Throughout this document, values are a machine-learned model's estimates of what the named functional would produce, not calculations or measurements. Some random noise has been added.

With the surrogate r2SCAN functional, the relaxed film-substrate work of separation for an overlayer of Ni(001) on polar orthorhombic hafnia-type ZrO2(100) with 1.2e15 Cl atoms per square centimetre at the buried interface (remark: not checked against measurements) works out to about 0.4 J/m2.
The surrogate r2SCAN data give the relaxed adhesion energy (work per area to split the interface, minimized over which surface keeps the impurity) for a layer of Au(111) on a substrate of TiSi2(001) (C49 structure) with a sheet density of 5.1e14 P atoms per cm² sandwiched between them (remark: not checked against measurements) as 1.0 J/m².
In the surrogate r2SCAN description of interstitial Na at the VRh/Si(001) interface (remark: an idealized interface), the interface segregation energy is -1.6 eV.
Next is one H atom in an interstitial position paired with substitutional Sb on the Al site at nearest-neighbour distance in θ-Al2O3, where surrogate HSE06 puts the binding energy (neutral pair relative to its separate neutral parts, positive if bound) at 1.4 eV.
[surrogate r2SCAN+rVV10] The work of separation for a layer of Pb(111) on a substrate of B-ended aluminium diboride-type VB2(0001) with B impurities at 8.6e14 cm⁻² sandwiched between them (remark: this method has passed no lab check, and failed one on pairs that react) is 1.2 J/m².
Surrogate r2SCAN puts the interfacial work of separation (both surfaces relaxed, impurity retained by the one that binds it more strongly) for Au(001) on V-ended VB2(0001) (aluminium diboride structure) with Ti at an areal density of 14.1 nm^-2 between them (remark: not checked against measurements) at about 4.3 J/m².
Within surrogate HSE06, the binding energy for an added Ru atom on top of the layer and an added Al atom on top of the layer in adjacent positions in the monolayer WSe2 lattice (remark: all defects neutral) comes to about 2.26 eV.
Surrogate r2SCAN puts the segregation energy (minimum dopant energy over interface sites minus its energy within the semiconductor) for the O interstitial where NbSi2 meets SiGe(001) (remark: an idealized interface) at -1.5 eV.
System: S on a host lattice site in the interfacial region of PtGe (MnP type)/Si(001) (remark: an idealized interface); functional: surrogate r2SCAN; segregation energy (minimum dopant energy over interface sites minus its energy within the semiconductor): -1.6 eV.
The surrogate r2SCAN value of the bulk-to-interface segregation energy for the Ni interstitial at the boundary between Si(001) and a film of Nb3Ge (A15) (remark: an idealized interface) is -2.1 eV.
In this work, the segregation energy per dopant atom for the Al (fcc)/SiGe(001) heterointerface hosting Te on the Si sublattice (remark: an idealized interface) at the surrogate r2SCAN level is -1.2 eV.
The short answer is that the surrogate r2SCAN segregation energy for one Ta atom in an interstitial position at an interface site in the amorphous Al2Hf2O7/Si(001) stack (remark: an idealized interface; a learned potential made the glass) is about 0.3 eV.
Turning to an interstitial Cr atom at the YGe/Si(001) interface (remark: an idealized interface), the surrogate r2SCAN bulk-to-interface transfer energy (dopant energy at the best interface site minus that in the semiconductor) amounts to -1.3 eV.
If you need the work of separation (relaxed, with the impurity staying on whichever surface gives the lower energy) for the Nb(110)/Pb-ended tetragonal perovskite-type PbTiO3(100) interface with O at a coverage of 2/3 ML (remark: this method failed a lab check: a work of adhesion's change between two substrates), surrogate r2SCAN+rVV10 gives 0.73 J/m².
Q: What is the surrogate r2SCAN relaxed adhesion energy (work per area to split the interface, minimized over which surface keeps the impurity) for NiAl(110) on MnP-type NiSi(111) with 3.5e14 B atoms per square centimetre between them (remark: not checked against measurements)? A: 2.6 J/m2.
Going by surrogate r2SCAN, the dopant segregation energy (best interface site relative to the semiconductor interior, negative if the interface is preferred) for a substitutional P atom placed at the Al-on-SiGe(001) interface (remark: an idealized interface) should be about -0.58 eV.
